About these data: all values are estimated by a machine-learned model of the named method and are neither calculated nor measured. Some random noise has been added.

With ML-estimated HSE06, the binding energy (drop in energy from two distant neutral defects to one neutral pair) for Al occupying one Hf site as a nearest neighbour of the Br-on-O substitution in HfO2 (P21/c) is 5.6 eV.
The value we adopt for the ML-estimated HSE06 defect-defect binding energy of fluorite CaF2 with H at an interstitial site sitting right next to the Br-on-F substitution (remark: all defects neutral) is -0.3 eV.
We consider zinc-blende ZnTe in which the V_Zn defect has captured interstitial Pt, for which the ML-estimated HSE06 neutral-pair binding energy (positive when the pair is more stable than its separate neutral parts) is 3.3 eV.
Entry for an interstitial Ag atom and Te at a site normally held by N in adjacent positions in the wurtzite GaN lattice: ML-estimated HSE06 pair binding energy (energy of the isolated neutral defects minus that of the neutral pair) = 0.0 eV.
The predicted pairwise binding energy for the nearest-neighbour pair of an interstitial Ag atom and one O atom in an interstitial position in zinc-blende CdTe (remark: all defects neutral), using ML-estimated HSE06, is 1.0 eV.
For reference, the ML-estimated HSE06 defect-pair binding energy (all species neutral, positive for attraction) for a single Nb atom replacing B paired with an interstitial Au atom at nearest-neighbour distance in BAs is 3.84 eV.
The ML-estimated HSE06 prediction for the binding energy of the nearest-neighbour pair of Na occupying one Cu site and Sc occupying one Cu site in Cu2O (remark: all defects neutral) is 1.2 eV.
The ML-estimated HSE06 number for the pairwise binding energy of a complex of Li at an interstitial site and the H interstitial at nearest-neighbour separation in zinc-blende ZnTe (remark: all defects neutral) is 0.9 eV.
With ML-estimated HSE06, the neutral-pair binding energy (positive when the pair is more stable than its separate neutral parts) for one Co atom in an interstitial position and interstitial Ru in adjacent positions in the polar orthorhombic HfO2 lattice is about 0.6 eV.
The ML-estimated HSE06 defect-defect binding energy for Ag occupying one B site paired with a single Ge atom replacing B at nearest-neighbour distance in zinc-blende BAs (remark: all defects neutral) is about 1.3 eV.
The entry for Au on the Sn sublattice adjacent to the Pd_Sn substitutional defect in rutile SnO2 records the ML-estimated HSE06 association energy (energy released on pairing, with all species neutral) as 0.8 eV.
The ML-estimated HSE06 prediction for the pair binding strength (energy by which the neutral pair lies below its separate neutral constituents) of the 1NN complex of N at an interstitial site with Au at an interstitial site in SnO2 (P42/mnm) is 1.9 eV.
For a complex of the Ni adatom and Ba occupying one W site at nearest-neighbour separation in monolayer WSe2, the binding energy (separated minus paired, all defects neutral) at the ML-estimated HSE06 level of theory is 2.1 eV.
Within ML-estimated HSE06, the pairing energy (isolated neutral defects minus neutral pair, positive if bound) for an interstitial Nb atom paired with a single Sr atom replacing Zn at nearest-neighbour distance in ZnSe (F-43m) comes to 1.0 eV.
In the case of one vanadium atom in an interstitial position with the Se-on-N substitution as its nearest neighbour in bulk hexagonal BN, the binding energy (separated minus paired, all defects neutral) from ML-estimated HSE06 is about 0.9 eV.
For θ-Al2O3 with Y at a site normally held by Al sitting right next to an interstitial O atom, the ML-estimated HSE06 neutral-pair binding energy (positive when the pair is more stable than its separate neutral parts) is 0.7 eV.
